Approximate values from a learned model.

| Formula | Theory | Remark | ε$_s$ |
|---|---|---|---|
| melt-quenched amorphous Si$_{0.55}$Zr$_{0.37}$Hf$_{0.08}$O$_x$ | ML-r2SCAN | a learned potential made the glass | 9.3 |
| melt-quenched amorphous Y$_{0.85}$Ti$_{0.15}$O$_x$ | ML-r2SCAN | a learned potential made the glass | 19.6 |
| melt-quenched amorphous boron oxynitride (BO$_{0.529}$N$_{0.647}$) | ML-r2SCAN | a learned potential made the glass | 4.84 |
| amorphous Al59Zr26Y10La5 oxynitride with 17% N | ML-r2SCAN | a learned potential made the glass | 15.1 |